Surrogate-model predictions

When Nb6C5(110) on top of HoRh(111) is calculated with estimated r2SCAN+rVV10, the work of separation is 4 J m⁻².
We ran estimated r2SCAN+rVV10 on Er(10-10) on top of La3TaO7(100) (remark: this method failed a lab check: work of separation) and found that its work of separation is 1.9 J m⁻².
We ran estimated r2SCAN+rVV10 on Fm-3m Al(100) on P63/mmc LaSeF(10-10) (remark: this method failed a lab check: work of separation) and found that its work of separation is 0.4 J m⁻².
When SrTl(111) on top of LaOCl(001) is calculated with estimated r2SCAN+rVV10 (remark: this method failed a lab check: work of separation), the work of separation is 0.4 J m⁻².
When MgB2(0001) on top of LuS(100) is calculated with estimated r2SCAN+rVV10, the work of separation is 3.4 J m⁻².
When ErMg(110) on top of HfW2(100) is calculated with estimated r2SCAN+rVV10, the work of separation is 3.6 J m⁻².
We ran estimated r2SCAN+rVV10 on rhombohedral Al2O3(0001) on top of BaWO4(112) and found that its work of separation is 1.2 J m⁻².
We ran estimated r2SCAN+rVV10 on CdSiAs2(110) on top of MgGeP2(110) and found that its work of separation is 1.6 J m⁻².